At the ML-r2SCAN+rVV10 level, amorphous Si0.43Ge0.37B0.2O1.05N0.57 (remark: a learned potential made the glass) shows a mean bond length ⟨d⟩ of 1.70 Å.
At the ML-r2SCAN+rVV10 level, amorphous Te85Sn9Y6 (remark: a learned potential made the glass) shows a mean bond length ⟨d⟩ of 2.89 Å.
At the ML-r2SCAN+rVV10 level, amorphous HfO2-P2O5 (molar ratio 88.9:11.1) (remark: a learned potential made the glass) shows a mean bond length ⟨d⟩ of 2.03 Å.
According to ML-r2SCAN+rVV10, amorphous Mg90Si10 oxide (remark: a learned potential made the glass) has a mean bond length ⟨d⟩ of 2.00 Å.
According to ML-r2SCAN+rVV10, amorphous Si64O36 oxide (remark: a learned potential made the glass) has a mean bond length ⟨d⟩ of 1.63 Å.
According to ML-r2SCAN+rVV10, amorphous Te49Pb27Se24 (remark: a learned potential made the glass) has a mean bond length ⟨d⟩ of 2.83 Å.
According to ML-r2SCAN+rVV10, amorphous Si0.56Sn0.25Mg0.19O0.78N0.69 (remark: a learned potential made the glass) has a mean bond length ⟨d⟩ of 1.94 Å.
At the ML-r2SCAN+rVV10 level, amorphous TiO2-BaO-La2O3 (molar ratio 63.7:26.4:9.9) (remark: a learned potential made the glass) shows a mean bond length ⟨d⟩ of 2.32 Å.
At the ML-r2SCAN+rVV10 level, amorphous Al38Zr37La19Si6 oxide (remark: a learned potential made the glass) shows a mean bond length ⟨d⟩ of 2.10 Å.
At the ML-r2SCAN+rVV10 level, amorphous Al0.77Si0.18Zr0.05O1.13N0.32 (remark: a learned potential made the glass) shows a mean bond length ⟨d⟩ of 1.82 Å.
At the ML-r2SCAN+rVV10 level, amorphous Zn63Sb37 oxide (remark: a learned potential made the glass) shows a mean bond length ⟨d⟩ of 2.00 Å.
According to ML-r2SCAN+rVV10, amorphous SiO2-ZrO2-HfO2 (molar ratio 75:13:12) (remark: a learned potential made the glass) has a mean bond length ⟨d⟩ of 1.75 Å.
At the ML-r2SCAN+rVV10 level, amorphous Ge57Te33Se8S2 (remark: a learned potential made the glass) shows a mean bond length ⟨d⟩ of 2.61 Å.
According to ML-r2SCAN+rVV10, amorphous Si87Zr13 oxynitride with 31% N (remark: a learned potential made the glass) has a mean bond length ⟨d⟩ of 1.74 Å.
According to ML-r2SCAN meta-GGA, amorphous Fe53Zr22Ni20Y5 (remark: a learned potential made the glass) has a mean bond length ⟨d⟩ of 2.76 Å.
According to ML-r2SCAN+rVV10, amorphous GeO2-ZnO-SiO2-TiO2 (molar ratio 78:9:8:5) (remark: a learned potential made the glass) has a mean bond length ⟨d⟩ of 1.77 Å.